Predictions of a model fitted to DFT for known or invented materials:

At the ML-r2SCAN+rVV10 level, the (131) surface of Ba2Ca5Sn4S14 (C2/m) shows an IP of 5.0 eV.
At the ML-hybrid DFT (HSE06) level, Cl on S's site in K2Li2HfS4 (C2/m) (remark: further charges may be stable) shows a (+/0) defect level above the top of the valence band of 2.3 eV.
According to ML-DFT (r2SCAN), amorphous In35Sn34Ga31 oxide (remark: a learned potential made the glass) has a total dielectric constant (electronic + ionic) of 14.
According to ML-r2SCAN+rVV10, the (110) face of In5As3P2 (Imm2) (from the bulk band edges) has an IP of 5.2 eV.
According to ML-DD-r2SCANH with spin-orbit coupling, Zn4OSe3 (P-43m) has a predicted band gap of 1.7 eV.
According to ML-RPBE, the (001) face of Ta2Mo (Pnma) has a work function φ of 4.4 eV.
According to ML-DFT (r2SCAN), Ca2ZnNP (Cmc21) (remark: without LO-TO splitting) has a highest optical phonon frequency at Γ of 538 cm-1.
At the ML-r2SCAN+U+rVV10 level, Ge2ZnI6 (P-31m) shows a me* of 0.5 m₀.
At the ML-r2SCAN with hybrid band edges level, amorphous Hf0.7Ga0.3O1.59N0.18 on SiGe (remark: a learned potential made the glass; this method failed a lab check) shows an electron barrier height of 1.6 eV.
At the ML-hybrid DFT (HSE06) level, W3Pb2SnCa3O18 (P312) shows a predicted band gap of 3.5 eV.
At the ML-r2SCAN+U+rVV10 level, ScNiKCl6 (P-3m1) shows an effective mass of a hole (m*h) of 6 m₀.
At the ML-DFT (r2SCAN) level, Zn6PtAl12 (R-3) shows a predicted band gap of 0.0 eV.
According to ML-r2SCAN+rVV10, As2SeS2 (P21/c) has a heat of formation of -0.2 eV/atom.
According to ML-r2SCAN+rVV10, P6/mmm TaB2(0001) on I4/mcm FeSn2(110) (remark: this method failed a lab check) has a W_sep of 3.5 J/m^2.
According to ML-DFT (r2SCAN), Sn2TaTm2Y2O12 (C2/c) has a static dielectric constant κ of 27.
According to ML-DFT (r2SCAN), double perovskite barium indium niobate has a r2SCAN electronic dielectric constant of 4.5.
At the ML-r2SCAN+rVV10 level, Ga6As2Se5S (P4/mmm) shows a bulk elastic modulus of 54 GPa.
According to ML-DFT (PBEsol), the (010) face of Ir6Ru5Mn (Cmmm) has a work function φ of 5.1 eV.
According to ML-DFT (PBEsol), the (0001) face of Ni2Ac (P6/mmm) has a surface energy per unit area of 1.5 J/m^2.
At the ML-DFT (r2SCAN) level, the (112) face of ZnSrOTe (Cmcm) shows an IP of 4.5 eV.
According to ML-r2SCAN with HSE06 band edges, palladium incorporated on the sulfur sublattice (Pd_S) in CuZrPS (P3m1) (at the allowed chemical potentials that minimize its formation energy) (remark: further charges may be stable) has a defect formation energy at mid-gap of 2.1 eV.
According to ML-r2SCAN+rVV10, Pm-3m LiTl(110) on Imma Zn2SnO4(001) [spinel (100)] (remark: this method failed a lab check) has a W_sep of 1.8 J/m^2.
At the ML-r2SCAN with HSE06 band edges level, germanium incorporated on the aluminum sublattice (Ge_Al) in aluminum arsenide (F-43m) (remark: further charges may be stable) shows a (+/0) defect level above the top of the valence band of 1.9 eV.
According to ML-r2SCAN+rVV10, 1L GaTe/CoSi2(111) has an unrelaxed interfacial cleavage energy of 0.3 J/m^2.